At the ML-rev-vdW-DF2 level, trigonal Ge₃TeS₂ in P3̄m1, No. 164 shows a predicted energy gap of 0.00 eV. At the ML-r2SCAN meta-GGA level, tetragonal Co₄Ga₃Ge in P4/mmm, No. 123 shows a predicted energy gap of 0.00 eV. At the ML-r2SCAN meta-GGA level, NiSc2S3 in C2/c shows a predicted energy gap of 0.42 eV. At the ML-r2SCAN meta-GGA level, tetragonal SrVRh₂ in P4/mmm, No. 123 shows a predicted energy gap of 0.00 eV. At the ML-r2SCAN meta-GGA level, hexagonal Nb₆P₂PdRh₃ in P6₃mc, No. 186 shows a predicted energy gap of 0.00 eV. At the ML-r2SCAN meta-GGA level, orthorhombic La₂V₃Co in Cmcm, No. 63 shows a predicted energy gap of 0.00 eV. According to ML-r2SCAN meta-GGA, tetragonal CuCd₄O₅ in I4/m, No. 87 has a predicted energy gap of 0.03 eV. According to ML-r2SCAN meta-GGA, La5Sn2C2 in Pbam has a predicted energy gap of 0.00 eV. According to ML-r2SCAN meta-GGA, orthorhombic HfW₂N₄ in Pnnm, No. 58 has a predicted energy gap of 0.08 eV. According to ML-r²SCAN+rVV10, orthorhombic SnGeClF₃ in Aem2, No. 39 has a predicted energy gap of 3.83 eV. At the ML-r²SCAN+U level, tetragonal Zn₂GaW₃O₈ in P4₃2₁2, No. 96 shows a predicted energy gap of 1.98 eV. At the ML-r2SCAN meta-GGA level, rhombohedral Nb₄CoN₂ in R3̄, No. 148 shows a predicted energy gap of 0.00 eV. At the ML-r2SCAN meta-GGA level, Hf3Zr7Mn7Pb in I41/amd shows a predicted energy gap of 0.00 eV. At the ML-r2SCAN meta-GGA level, tetragonal BiGeSn in I4/mmm, No. 139 shows a predicted energy gap of 0.00 eV. According to ML-r²SCAN+rVV10, triclinic LiGe₃Te₄ in P1, No. 1 has a predicted energy gap of 0.00 eV. According to ML-r2SCAN meta-GGA, Ca2Zn5Ga in Cmcm has a predicted energy gap of 0.00 eV. According to ML-r²SCAN+rVV10, tetragonal La₁₀Sn₄O₃ in I4/mmm, No. 139 has a predicted energy gap of 0.00 eV. According to ML-r²SCAN+rVV10, orthorhombic NaLiUSe₃ in Cmcm, No. 63 has a predicted energy gap of 0.56 eV. At the ML-r2SCAN meta-GGA level, orthorhombic Eu(OH)I in Pnma, No. 62 shows a predicted energy gap of 0.93 eV. According to ML-r2SCAN meta-GGA, TbIr2Ga2 in P4/nmm (remark: 4f levels left out) has a predicted energy gap of 0.00 eV. At the ML-r2SCAN meta-GGA level, CaMg5Sb4 in P-3m1 shows a predicted energy gap of 0.85 eV. At the ML-r2SCAN meta-GGA level, Ca2IrPd3Bi4 in P-4m2 shows a predicted energy gap of 0.00 eV. According to ML-r2SCAN meta-GGA, Mg6Cu6Zn in P6/mmm has a predicted energy gap of 0.00 eV. According to ML-r2SCAN meta-GGA, orthorhombic Ca₆MgGe₂ in Immm, No. 71 has a predicted energy gap of 0.00 eV. At the ML-r2SCAN meta-GGA level, Ba2MnSi6Ni3Os2 in Cmcm shows a predicted energy gap of 0.00 eV. According to ML-r2SCAN meta-GGA, tetragonal Sr₂Pd₅In in I4/mmm, No. 139 has a predicted energy gap of 0.00 eV. According to ML-r2SCAN meta-GGA, monoclinic LiAg₂VO₄ in Pc, No. 7 has a predicted energy gap of 1.89 eV. According to ML-r2SCAN meta-GGA, orthorhombic Ca₂LaCdPt₂Sn₃ in Amm2, No. 38 has a predicted energy gap of 0.00 eV. According to ML-r²SCAN+rVV10, AlTa4Te4 in Pbam has a predicted energy gap of 0.00 eV. According to ML-r²SCAN+U, VO(TeO3) in P21/c has a predicted energy gap of 1.65 eV. According to ML-r2SCAN meta-GGA, tetragonal CrRh₄Zn₃ in P4/mmm, No. 123 has a predicted energy gap of 0.00 eV. At the ML-r2SCAN meta-GGA level, rhombohedral Cs₂ScNi₃Ra₁₂ in R3̄m, No. 166 shows a predicted energy gap of 0.00 eV.